Surrogate-model predictions

We ran ML-predicted r²SCAN+rVV10 on TaIr3(111) (Pm-3m) on top of SiC2N4(111) (Pn-3m) (remark: this method failed a lab check: work of separation) and found that its separation work is 1.7 J/m².
When SnF3(100) (Fm-3m) on top of Sr2ZnN2(001) (I4/mmm) is calculated with ML-predicted r²SCAN+rVV10, the separation work is 0.8 J/m².
When P4/mbm YB4(100) on Pnma MoO3(100) is calculated with ML-predicted r²SCAN+rVV10 (remark: this method failed a lab check: work of separation), the separation work is 3.7 J/m².
We ran ML-predicted r²SCAN+rVV10 on BaO(100) (Fm-3m) on top of Mg3Sb2(0001) (P-3m1) and found that its separation work is 1.2 J/m².
When NbPd3(001) (I4/mmm) on top of Ag(110) (Fm-3m) is calculated with ML-predicted r²SCAN+rVV10, the separation work is 3.1 J/m².
When Nb3Pt(110) (Pm-3n) on top of Pd7Se4(010) (P2_12_12) is calculated with ML-predicted r²SCAN+rVV10, the separation work is 4.4 J/m².
We ran ML-predicted r²SCAN+rVV10 on SrWO4(101) (I4_1/a) on top of BiO2(111) (C2/c) and found that its separation work is 0.7 J/m².
When P4/nmm PaAs2(001) on Fm-3m YH2(110) is calculated with ML-predicted r²SCAN+rVV10, the separation work is 1.4 J/m².
We ran ML-predicted r²SCAN+rVV10 on HfMo2(110) (Fd-3m) on top of V3S(100) (I-42m) and found that its separation work is 4.3 J/m².
When Nb4O5(100) (P4_2/nmc) on top of NaCl(110) (Fm-3m) is calculated with ML-predicted r²SCAN+rVV10 (remark: this method failed a lab check: work of separation), the separation work is 1 J/m².
We ran ML-predicted r²SCAN+rVV10 on RuAl(110) on SnO(001) (litharge structure) (remark: this method failed a lab check: a work of adhesion's change between two substrates) and found that its ideal work of separation (W_sep) is 1.6 J/m².
When PtCoO2(01-12) (R-3m) on top of CaSO4(100) (Cmcm) is calculated with ML-predicted r²SCAN+rVV10 (remark: this method failed a lab check: work of separation), the separation work is 0.9 J/m².